Estimated by a model fitted to DFT

Within ML-predicted r2SCAN+rVV10, hexagonal Nb2AlC(0001)/orthorhombic iridium monosilicide (101) is found to have a W_sep of 4.76 J/m².
tetragonal pentaniobium trisilicide (101)/rhombohedral calcium carbonate (10-11) was studied in ML-predicted r2SCAN+rVV10 (remark: this method failed a lab check: work of separation), where its W_sep equals 1.02 J/m².
Within ML-predicted r2SCAN+rVV10, Pm-3m BaMoO3(100) on Pnma LaAsTe(001) (remark: this method failed a lab check: work of separation) is found to have a W_sep of 1.6 J/m².
Within ML-predicted r2SCAN+rVV10, Fd-3m HfMo2(100) on Pm-3n V3Si(100) is found to have a W_sep of 5.13 J/m².
Within ML-predicted r2SCAN+rVV10, rhombohedral antimony(0001)/tetragonal strontium orthotitanate (001) (remark: this method failed a lab check: work of separation) is found to have a W_sep of 0.37 J/m².
Within ML-predicted r2SCAN+rVV10, Pu2C3-type yttrium sesquicarbide (100)/C49 zirconium disilicide (010) is found to have a W_sep of 2.64 J/m².
the interface between tin(100) and M′-fergusonite-type yttrium tantalate (010) was studied in ML-predicted r2SCAN+rVV10 (remark: this method failed a lab check: a work of adhesion's change between two substrates), where its W_sep equals 0.44 J/m².
Within ML-predicted r2SCAN+rVV10, WC-type zirconium monotelluride (10-11)/tetragonal molybdenum dioxide (100) is found to have a W_sep of 2.51 J/m².
hexagonal molybdenum monocarbide (10-10)/hexagonal BaAgP(10-10) was studied in ML-predicted r2SCAN+rVV10 (remark: this method failed a lab check: work of separation), where its W_sep equals 1.24 J/m².
I4/mmm In(101) on Cmcm TaB(010) was studied in ML-predicted r2SCAN+rVV10, where its W_sep equals 3.23 J/m².
bcc molybdenum(111)/rhombohedral RbYS2(10-11) was studied in ML-predicted r2SCAN+rVV10 (remark: this method failed a lab check: work of separation), where its W_sep equals 1.1 J/m².
orthorhombic AlO2H(100)/orthorhombic germanium difluoride (011) was studied in ML-predicted r2SCAN+rVV10, where its W_sep equals 0.47 J/m².
Pm-3m Ca3PN(100) on Fm-3m ScN(100) was studied in ML-predicted r2SCAN+rVV10, where its W_sep equals 1.07 J/m².
Within ML-predicted r2SCAN+rVV10, tetragonal dihafnium silicide (211)/orthorhombic chromium monoboride (111) is found to have a W_sep of 4.19 J/m².
Within ML-predicted r2SCAN+rVV10, cubic magnesium aluminate (110)/hexagonal CaIn2P2(10-10) is found to have a W_sep of 0.69 J/m².
Within ML-predicted r2SCAN+rVV10, hexagonal Nb2AlC(0001)/α-MoB(001) is found to have a W_sep of 5.7 J/m².
1T-PdTe2(0001)/hexagonal AuSn(10-11) was studied in ML-predicted r2SCAN+rVV10, where its W_sep equals 0.94 J/m².
Within ML-predicted r2SCAN+rVV10, P6/mmm TiB2(0001) on Fm-3m ZrO2(111) (remark: this method failed a lab check: work of separation) is found to have a W_sep of 2.71 J/m².
the interface between titanium(0001) and V-terminated 211 MAX-type vanadium aluminum carbide (0001) was studied in ML-predicted r2SCAN+rVV10 (remark: this method has passed no lab check, and failed one on pairs that react), where its W_sep equals 5 J/m².
Pnma ZrGe(010) on Fm-3m Li2S(111) was studied in ML-predicted r2SCAN+rVV10 (remark: this method failed a lab check: work of separation), where its W_sep equals 0.85 J/m².
Within ML-predicted r2SCAN+rVV10, P-6m2 WN(0001) on P4/mmm MnPt(001) is found to have a W_sep of 5.27 J/m².
Within ML-predicted r2SCAN+rVV10, Pmc21 AlInN2(100) [wurtzite (11-20)] on I-4 ZnAl2Se4(100) is found to have a W_sep of 0.94 J/m².
monoclinic Ir4Si5(001)/perovskite potassium magnesium hydride (110) was studied in ML-predicted r2SCAN+rVV10 (remark: this method failed a lab check: work of separation), where its W_sep equals 1.51 J/m².
Within ML-predicted r2SCAN+rVV10, phase III potassium nitrate (11-20)/rhombohedral KLaTe2(0001) is found to have a W_sep of 0.19 J/m².
Within ML-predicted r2SCAN+rVV10, γ′-Cu3Al(001)/orthorhombic Ir2Si(100) is found to have a W_sep of 3.99 J/m².
Within ML-predicted r2SCAN+rVV10, CsCl-type NdCd(111)/orthorhombic SrSi6N8(010) (remark: this method failed a lab check: work of separation) is found to have a W_sep of 1.96 J/m².
Within ML-predicted r2SCAN+rVV10, Immm V3B4(112) on P213 FeSi(100) (remark: this method failed a lab check: work of separation) is found to have a W_sep of 4.32 J/m².
Re(0001) on YPO4(100) (zircon structure) was studied in ML-predicted r2SCAN+rVV10 (remark: this method failed a lab check: a work of adhesion's change between two substrates), where its W_sep equals 0.87 J/m².
Within ML-predicted r2SCAN+rVV10, Fm-3m Co2MnSi(110) on Fm-3m Rh(100) is found to have a W_sep of 4.81 J/m².
Within ML-predicted r2SCAN+rVV10, B2 YAg(111)/tetragonal CoGa3(111) is found to have a W_sep of 2.83 J/m².
tetragonal lead titanate (100)/zinc-blende beryllium telluride (110) was studied in ML-predicted r2SCAN+rVV10, where its W_sep equals 0.63 J/m².
fluorite-type nickel disilicide (110)/hexagonal nickel arsenide (10-11) was studied in ML-predicted r2SCAN+rVV10, where its W_sep equals 2.3 J/m².